Machine-learning estimates, not calculations

Formula	Method	Remark	Work of separation [J/m²]
ScAl3 (100) [Pm-3m] deposited on NbN (10-10) [P-6m2]	ML-estimated r2SCAN+rVV10	-	3.26
VP (10-10) [P63/mmc] deposited on AgYTe2 (001) [P-421m]	ML-estimated r2SCAN+rVV10	this method failed a lab check: work of separation	0.79
NdTe (100) [Fm-3m] deposited on YMg (111) [Pm-3m]	ML-estimated r2SCAN+rVV10	-	1.29
Mo5Si3 (110) [I4/mcm] deposited on BaF2 (110) [Fm-3m]	ML-estimated r2SCAN+rVV10	this method failed a lab check: work of separation	0.75
Fm-3m ScSb(100) on Cmme Pb2OClF(010)	ML-estimated r2SCAN+rVV10	this method failed a lab check: work of separation	0.57
ErAs (100) [Fm-3m] deposited on GeO2 (100) [P42/mnm]	ML-estimated r2SCAN+rVV10	this method failed a lab check: work of separation	0.9
Cu3Al (021) [Pmmn] deposited on CoSn2 (100) [I4/mcm]	ML-estimated r2SCAN+rVV10	-	1.83
ScAs (100) [Fm-3m] deposited on Co2FeSi (110) [Fm-3m]	ML-estimated r2SCAN+rVV10	-	2.23
HfO2 (110) (polar orthorhombic hafnia structure)/Sr (111) interface	ML-estimated r2SCAN+rVV10	this method failed a lab check: a work of adhesion's change between two substrates	1.46
P4/nmm PaAs2(001) on I-42d CdSnP2(100)	ML-estimated r2SCAN+rVV10	this method failed a lab check: work of separation	1.09
Fm-3m ZrB12(111) on R-3m Tl2O(0001)	ML-estimated r2SCAN+rVV10	this method failed a lab check: work of separation	0.8
RuO2 (101) (rutile type)/CuPd (110) interface	ML-estimated r2SCAN+rVV10	this method has passed no lab check, and failed one on pairs that react	1.9
PdSi (101) [Pnma] deposited on TiC (100) [Fm-3m]	ML-estimated r2SCAN+rVV10	-	2.33
GaF3 (01-12) [R-3c] deposited on Ta2O5 (110) [C2/c]	ML-estimated r2SCAN+rVV10	-	0.69
B13C2 (01-15) [R-3m] deposited on LaOCl (001) [P4/nmm]	ML-estimated r2SCAN+rVV10	this method failed a lab check: work of separation	0.65
TlCl (100) [Pm-3m] deposited on ZnAl2Se4 (001) [I-4]	ML-estimated r2SCAN+rVV10	-	0.61
Fm-3m Al(111) on Pm-3m SrTiO3(110)	ML-estimated r2SCAN+rVV10	this method failed a lab check: work of separation	1.13
Na2PtO2 (001) [Immm] deposited on ThNiSn (100) [F-43m]	ML-estimated r2SCAN+rVV10	-	1.35
ZnWO4 (010) [P2/c] deposited on BaSnF6 (01-12) [R-3]	ML-estimated r2SCAN+rVV10	-	0.65
SrTiN2 (001) [P4/nmm] deposited on In2S3 (001) [I41/amd]	ML-estimated r2SCAN+rVV10	-	1.02
Pd(001) on Si2N2O(110) (sinoite structure)	ML-estimated r2SCAN+rVV10	this method failed its lab check	1.99
Zr (10-11) [P63/mmc] deposited on LiZn (100) [Fd-3m]	ML-estimated r2SCAN+rVV10	-	2.38
BaBr2 (100) [Pnma] deposited on Tl2PtCl6 (100) [Fm-3m]	ML-estimated r2SCAN+rVV10	-	0.19
TaN-terminated TaN (11−21) (ε-TaN structure)/RuAl (110) interface	ML-estimated r2SCAN+rVV10	this method has passed no lab check, and failed one on pairs that react	3.38
NiAl(110) on AlPO4(10−12) (berlinite structure)	ML-estimated r2SCAN+rVV10	this method failed a lab check: a work of adhesion's change between two substrates	0.73
Tc (10-11) [P63/mmc] deposited on LaPt2 (111) [Fd-3m]	ML-estimated r2SCAN+rVV10	-	3.65
Cmcm HfSi2(001) on Fddd TiSi2(111)	ML-estimated r2SCAN+rVV10	-	2.23
C2/m NbTe2(10-1) on Fd-3m MgSc2S4(100)	ML-estimated r2SCAN+rVV10	this method failed a lab check: work of separation	0.38
CuSe2 (101) [Pnnm] deposited on CuGaS2 (110) [I-42d]	ML-estimated r2SCAN+rVV10	this method failed a lab check: work of separation	0.43
Al-terminated V2AlC (0001) (211 MAX type)/Zn (0001) interface	ML-estimated r2SCAN+rVV10	this method has passed no lab check, and failed one on pairs that react	1.7
TiGe2 (010) [Fddd] deposited on InP (111)A [F-43m]	ML-estimated r2SCAN+rVV10	this method failed a lab check: work of separation	1.57
Be2C (111) [Fm-3m] deposited on HfO2 (001) [P42/nmc]	ML-estimated r2SCAN+rVV10	-	1.25